amorphous Sb<sub>38</sub>Se<sub>62</sub> by ML-HSE06 (remark: a learned potential made the glass) => predicted gap without tail states 1.69 eV
Ti5N6 [P63/mcm], neutral Ti vacancy, Ti-rich by ML-r2SCAN => formation energy 3.98 eV
a-SiO<sub>2</sub>/(Gd,Sn)O<sub>x</sub>/a-HfO<sub>2</sub> (Gd:Sn = 75:25 in the interlayer) by ML-r2SCAN (remark: a learned potential made the glass; this method failed a lab check; the HfO2 is largely crystalline) => threshold shift -0.359 V
Co<sub>5</sub>Ge<sub>3</sub>Te<sub>3</sub>C [C2/m], Co–Ge antisite pair, charge: 0 by ML-r2SCAN => energy to exchange two nearby atoms 2.84 eV